compound	symmetry	system	theory	ionization potential [eV]
ZnGa2O4	Fd-3m	(100) surface	ML-r²SCAN+U	6.44